Machine-learning estimates, not calculations

rutile germanium oxide (space group P4_2/mnm), interstitial Pt diffusion, q=0 | ML-predicted HSE06 | migration barrier: 0.81 eV
rutile SnO2 (space group P42/mnm), Al on Sn's site next to Mo on Sn's site | surrogate HSE06 (remark: shallow levels aren't counted) | (0/1+) defect level above the top of the valence band: 2.5 eV
theta-aluminium oxide, As at the Al position neighboring an O-site vacancy (AsAl–VO) | ML-HSE06 (remark: shallow levels aren't counted) | (2+/4+) defect level above the top of the valence band: 1.46 eV
ordered Hf0.5Zr0.5O2 (space group Pc), Ca at the Zr position neighboring Sc at the Hf position (CaZr–ScHf), an ordered alloy | ML-HSE06 (remark: shallow levels aren't counted) | (0/1+) defect level above the top of the valence band: 0.7 eV
indium(III) phosphide (InP), Zr at the In position neighboring a P-site vacancy (ZrIn–VP) | estimated HSE06 | binding energy E_b (Zr_In¹⁺ + V_P¹⁺ ⇌ (Zr_In-V_P)²⁺, positive = bound): -0.23 eV
bixbyite indium sesquioxide (space group Ia-3), diffusion of In-site Sr via In vacancies, q=-4 | surrogate HSE06 | migration barrier: 2.25 eV
silicon (Si), substitutional In dopant neighboring the vanadium interstitial | ML-predicted HSE06 (remark: shallow levels aren't counted) | (0/1+) defect level above the top of the valence band: 0.85 eV
C54 titanium disilicide (space group Fddd), diffusion of Si-site O via Si vacancies | ML-estimated r²SCAN | migration barrier: 1.05 eV
gallium(III) phosphide (GaP), Mg at the Ga position neighboring the Cl interstitial (Mg_Ga–Cl_i) | surrogate HSE06 | binding energy E_b (Mg_Ga¹⁻ + Cl_i¹⁺ ⇌ (Mg_Ga-Cl_i)⁰, positive = bound): 0.87 eV
carbon (C) (space group Fd-3m), Ni–vacancy pair (NiC–VC) | surrogate HSE06 | binding energy E_b (Fermi energy at the conduction band edge, positive = bound): 6.45 eV
NiSi2 (space group Fm-3m), O migration by the vacancy mechanism, fluorite-type, on Si's site, paired with a vacancy of Si | estimated r²SCAN | migration barrier: 1.9 eV
monoclinic hafnium dioxide, Fe at the Hf position neighboring an O-site vacancy (FeHf–VO) | ML-estimated HSE06 | binding energy E_b (Fe_Hf²⁻ + V_O⁰ ⇌ (Fe_Hf-V_O)²⁻, positive = bound): 0.61 eV
zinc-blende CdTe (space group F-43m), O on Te's site next to O on Te's site | estimated HSE06 | binding energy E_b (neutral defects, positive = bound): 0.16 eV
germanium (Ge), Zn–vacancy pair (ZnGe–VGe) | ML-estimated HSE06 | binding energy E_b (Zn_Ge²⁻ + V_Ge¹⁻ ⇌ (Zn_Ge-V_Ge)³⁻, positive = bound): 0.52 eV
wurtzite GaN (space group P63mc), S on N's site next to interstitial Li | ML-predicted HSE06 | binding energy E_b (neutral defects, positive = bound): -0.42 eV
zircon-type hafnium orthosilicate (space group I4_1/amd), interstitial Mo diffusion, q=+3 | ML-estimated r²SCAN | migration barrier: 0.99 eV
aluminum arsenide (AlAs), Cd at the Al position neighboring the C interstitial (Cd_Al–C_i) | ML-estimated HSE06 | binding energy E_b (Cd_Al¹⁻ + C_i¹⁺ ⇌ (Cd_Al-C_i)⁰, positive = bound): 0.72 eV
tetragonal zirconium oxide (space group P4_2/nmc), interstitial Fe diffusion, q=0 | estimated HSE06 | migration barrier: 1.59 eV
β-silicon nitride, Cd at the Si position neighboring a Si-site vacancy (CdSi–VSi) | ML-predicted HSE06 (remark: shallow levels aren't counted) | (5-/4-) defect level above the top of the valence band: 3.66 eV
zincblende Si0.5Ge0.5, Mg at the Si position neighboring Sc at the Si position (MgSi–ScSi), an ordered alloy | estimated HSE06 | binding energy E_b (Mg_Si¹⁻ + Sc_Si¹⁻ ⇌ (Mg_Si-Sc_Si)²⁻, positive = bound): -0.19 eV
InGaZnO4 (space group P2/m), Mg on In's site next to Sn on In's site, an ordered alloy | ML-predicted HSE06 | binding energy E_b (Fermi energy at the conduction band edge, positive = bound): 0.36 eV
hexagonal lanthanum(III) oxide (space group P-3m1), Zr at the La position neighboring the Fe interstitial (Zr_La–Fe_i) | ML-HSE06 (remark: shallow levels aren't counted) | (2+/3+) defect level above the top of the valence band: 2.49 eV
SrTiO3 (space group I4/mcm), Ge migration by the interstitial mechanism, tetragonal, charge +2 | ML-predicted HSE06 | migration barrier: 1.06 eV
aluminum nitride (AlN), B at the Al position neighboring W at the Al position (BAl–WAl) | ML-HSE06 (remark: shallow levels aren't counted) | (1+/2+) defect level below the bottom of the conduction band: 3.07 eV
4H-silicon carbide (space group P6_3mc), diffusion of Si-site Ti via Si vacancies, q=+2 | ML-predicted r²SCAN | migration barrier: 4.72 eV
alpha-quartz silicon dioxide (space group P3_221), Cd at the Si position neighboring P at the Si position (CdSi–PSi) | ML-HSE06 (remark: shallow levels aren't counted) | (0/1+) defect level above the top of the valence band: 0.88 eV
bixbyite scandium(III) oxide (space group Ia-3), interstitial Co diffusion, q=+3 | ML-estimated HSE06 | migration barrier: 1.97 eV
gallium(III) arsenide (GaAs), Na at the Ga position neighboring an As-site vacancy (NaGa–VAs) | ML-HSE06 (remark: shallow levels aren't counted) | (1-/1+) defect level above the top of the valence band: 0.47 eV
rutile titania, Te at the O position neighboring the H interstitial (Te_O–H_i) | ML-HSE06 (remark: shallow levels aren't counted) | (0/1+) defect level above the top of the valence band: 3.3 eV
cubic Y2O3 (space group Ia-3), Ge on Y's site next to Mn on Y's site | ML-predicted HSE06 | binding energy E_b (Ge_Y²⁻ + Mn_Y¹⁻ ⇌ (Ge_Y-Mn_Y)³⁻, positive = bound): 0 eV
monoclinic gallia, K at the Ga position neighboring Li at the Ga position (KGa–LiGa) | estimated HSE06 | binding energy E_b (K_Ga²⁻ + Li_Ga¹⁻ ⇌ (K_Ga-Li_Ga)³⁻, positive = bound): 0.23 eV
hexagonal BN, complex formed by boron-site zinc and boron-site zinc | surrogate HSE06 (remark: shallow levels aren't counted) | (1-/0) defect level above the top of the valence band: 1.66 eV